Estimated by a model fitted to DFT

We ran ML-estimated HSE06 on phosphorus at a hafnium site next to a vacant hafnium site in monoclinic HfO2 and found that its pair binding energy at total charge -3 is 2.22 eV. We ran ML-predicted HSE06 on a Ca atom occupying an Al site next to Sr at an Al site in wurtzite AlN (P63mc) (remark: shallow levels aren't counted) and found that its transition level for +2/+1 relative to the VBM is 0.28 eV. When the N_O-W_Zr complex in monoclinic ZrO2 is calculated with ML-predicted HSE06 (remark: shallow levels aren't counted), the (+6/+4) level measured from the valence band maximum is 1.09 eV. We ran surrogate HSE06 on Mg on Si's site next to interstitial Co in 3C-SiC and found that its binding energy (positive if they attract) (Mg_Si(-1) + Co_i(+1) → Mg_Si–Co_i(0)) is 2.17 eV.